Machine-learning estimates, not calculations

With ML-predicted DFT-HSE06, we obtain for Ti on Zn's site next to Y on Zn's site in InGaZnO4 (P2/m) (an ordered alloy) an Eb (isolated defects minus complex) for Ti_Zn²⁺ + Y_Zn⁺ -> (Ti_Zn–Y_Zn)³⁺ of -0.47 eV. With ML-predicted DFT-HSE06, we obtain for Y on Al's site next to Zn on Al's site in wurtzite AlN (P63mc) an Eb (isolated defects minus complex) for Fermi energy at mid-gap of 0.05 eV. Calculations on a sulfur–vacancy defect pair (S_O–V_O) in α-aluminum oxide with ML-DFT-HSE06 yield an Eb (isolated defects minus complex) for S_O⁰ + V_O²⁻ -> (S_O–V_O)²⁻ of 0.98 eV. Calculations on an iron–oxygen defect pair (Feᵢ–Oᵢ) in baddeleyite (zirconium dioxide) with ML-estimated DFT-HSE06 yield an Eb (isolated defects minus complex) for Feᵢ²⁺ + Oᵢ²⁻ -> (Feᵢ–Oᵢ)⁰ of 1.44 eV. With ML-predicted DFT-HSE06, we obtain for a boron–antimony defect pair (B_Si–Sb_Si) in alpha-quartz silica (P3₂21) an Eb (isolated defects minus complex) for neutral defects of 4.4 eV. With ML-predicted DFT-HSE06, we obtain for a carbon–niobium defect pair (C_N–Nb_B) in cubic boron nitride an Eb (isolated defects minus complex) for neutral defects of 3.95 eV. Calculations on a lithium–phosphorus defect pair (Li_Ga–P_Ga) in wurtzite gallium nitride (P6₃mc) with ML-predicted DFT-HSE06 yield an Eb (isolated defects minus complex) for neutral defects of 6.39 eV. With estimated DFT-HSE06, we obtain for a lanthanum–magnesium defect pair (La_Ge–Mg_Ge) in alpha-quartz germania (P3₁21) an Eb (isolated defects minus complex) for La_Ge⁺ + Mg_Ge⁰ -> (La_Ge–Mg_Ge)⁺ of 2.79 eV. With ML-estimated DFT-HSE06, we obtain for a zinc–zinc defect pair (Zn_Zr–Zn_Zr) in HZO (HfZrO₄) (Pc) (ordered mixed crystal) an Eb (isolated defects minus complex) for Zn_Zr⁻ + Zn_Zr⁻ -> (Zn_Zr–Zn_Zr)²⁻ of 0.81 eV. With surrogate DFT-HSE06, we obtain for a beryllium–tungsten defect pair (Beᵢ–Wᵢ) in 2H-tungsten disulfide an Eb (isolated defects minus complex) for Fermi energy at mid-gap of 1.03 eV. With estimated DFT-HSE06, we obtain for a molybdenum–chlorine defect pair (Mo_Zn–Clᵢ) in wurtzite zinc oxide (P6₃mc) an Eb (isolated defects minus complex) for neutral defects of 0.17 eV. Calculations on Mn on Si's site next to a vacancy of Si in Si2N2O (Cmc21) with ML-DFT-HSE06 yield an Eb (isolated defects minus complex) for Mn_Si⁻ + V_Si²⁻ -> (Mn_Si–V_Si)³⁻ of 0.31 eV. Calculations on a magnesium–scandium defect pair (Mg_Si–Sc_Si) in β-silicon nitride with estimated DFT-HSE06 yield an Eb (isolated defects minus complex) for Mg_Si⁰ + Sc_Si⁻ -> (Mg_Si–Sc_Si)⁻ of 0.54 eV. Calculations on a tungsten–oxygen defect pair (W_Hf–Oᵢ) in polar orthorhombic hafnia (Pca2₁) with ML-estimated DFT-HSE06 yield an Eb (isolated defects minus complex) for W_Hf⁺ + Oᵢ²⁻ -> (W_Hf–Oᵢ)⁻ of 0.71 eV. With ML-estimated DFT-HSE06, we obtain for Ag on Ge's site next to F on Si's site in zinc-blende SiGe (F-43m) (an ordered alloy) an Eb (isolated defects minus complex) for Ag_Ge⁰ + F_Si⁺ -> (Ag_Ge–F_Si)⁺ of 2.34 eV. With ML-predicted DFT-HSE06, we obtain for a tin–sodium defect pair (Sn_Zn–Naᵢ) in zincblende zinc telluride an Eb (isolated defects minus complex) for Sn_Zn²⁺ + Naᵢ⁺ -> (Sn_Zn–Naᵢ)³⁺ of -0.6 eV. Calculations on a silver–nickel defect pair (Ag_Si–Niᵢ) in diamond cubic silicon (Fd-3m) with surrogate DFT-HSE06 yield an Eb (isolated defects minus complex) for Ag_Si⁻ + Niᵢ⁰ -> (Ag_Si–Niᵢ)⁻ of 0.9 eV. Calculations on a scandium–copper defect pair (Sc_Ti–Cuᵢ) in anatase (titanium dioxide) with estimated DFT-HSE06 yield an Eb (isolated defects minus complex) for neutral defects of 3.01 eV. With estimated DFT-HSE06, we obtain for Ca on Ga's site next to Te on O's site in beta-Ga2O3 (C2/m) an Eb (isolated defects minus complex) for Ca_Ga⁰ + Te_O⁴⁺ -> (Ca_Ga–Te_O)⁴⁺ of 2.11 eV. Calculations on a germanium–sulfur defect pair (Ge_Ga–S_As) in zincblende gallium arsenide with ML-predicted DFT-HSE06 yield an Eb (isolated defects minus complex) for Fermi energy at mid-gap of -0.58 eV. With surrogate DFT-HSE06, we obtain for a titanium–carbon defect pair (Ti_Si–Cᵢ) in 4H-silicon carbide (P6₃mc) an Eb (isolated defects minus complex) for Fermi energy at the valence band edge of 0.91 eV. With ML-predicted DFT-HSE06, we obtain for a cadmium–zinc defect pair (Cd_La–Zn_La) in hexagonal lanthana an Eb (isolated defects minus complex) for Cd_La⁺ + Zn_La⁺ -> (Cd_La–Zn_La)²⁺ of 0.78 eV. Calculations on Mo on Al's site next to P on La's site in rhombohedral LaAlO3 (R-3c) with ML-estimated DFT-HSE06 yield an Eb (isolated defects minus complex) for Fermi energy at the valence band edge of -0.14 eV. Calculations on Si on Zn's site next to Ta on Zn's site in zinc-blende ZnSe (F-43m) with ML-DFT-HSE06 yield an Eb (isolated defects minus complex) for neutral defects of 0.43 eV. With ML-estimated DFT-HSE06, we obtain for a hydrogen–nickel defect pair (Hᵢ–Niᵢ) in hafnon (hafnium silicate) an Eb (isolated defects minus complex) for Hᵢ⁺ + Niᵢ²⁺ -> (Hᵢ–Niᵢ)³⁺ of -0.68 eV. With ML-DFT-HSE06, we obtain for a boron–lithium defect pair (B_In–Liᵢ) in bixbyite indium(III) oxide (Ia-3) an Eb (isolated defects minus complex) for neutral defects of 0.59 eV. Calculations on Fe on Zn's site next to Sb on Zn's site in zinc-blende ZnS (F-43m) with estimated DFT-HSE06 yield an Eb (isolated defects minus complex) for neutral defects of 0.23 eV.